Estimates for ideal, clean interfaces

LaZn(110) with a CrO2(110) overlayer by ML-predicted r²SCAN+rVV10 => work of separation 3.51 J/m²
orthorhombic SrZrO3(010) with an AlGaAs2(001) [zincblende (100)] overlayer by ML-predicted r²SCAN+rVV10 => work of separation 1.4 J/m²
Ag(111) bonded to GaN(11−20) (wurtzite type) by ML-predicted r²SCAN+rVV10 (remark: this method failed its lab check) => work of separation 1.2 J/m²
FeS2(100) with a ZnAl2Se4(100) overlayer by ML-predicted r²SCAN+rVV10 => work of separation 0.5 J/m²
P4/mmm TaRu(101) on Pmmn Cu3Ge(100) by ML-predicted r²SCAN+rVV10 => work of separation 3.66 J/m²
cubic ZrO2(110) with a ZrS3(001) overlayer by ML-predicted r²SCAN+rVV10 => work of separation 0.63 J/m²
Fm-3m Au(111) on P42/n Nb3Si(100) by ML-predicted r²SCAN+rVV10 => work of separation 3.45 J/m²
K(100) with an AlB2-type YSi2(10-11) overlayer by ML-predicted r²SCAN+rVV10 => work of separation 0.75 J/m²